ML-r2SCAN with HSE06's shift predicts that a-In0.77W0.16Ge0.07O1.78 (remark: a learned potential made the glass; this method failed a lab check) has a predicted Tauc gap of 3.1 eV.
ML-r2SCAN with HSE06's shift predicts that a-Sn0.46Si0.06Te0.48 (remark: a learned potential made the glass; this method failed a lab check) has a predicted Tauc gap of 0.4 eV.
ML-r2SCAN with HSE06's shift gives amorphous Al70Co30 oxynitride with 32% N (remark: a learned potential made the glass; this method failed a lab check) a predicted Tauc gap of 3.7 eV.
ML-r2SCAN with HSE06's shift predicts that a-Al0.62B0.35Si0.03O1.51 (remark: a learned potential made the glass; this method failed a lab check) has a predicted Tauc gap of 6.4 eV.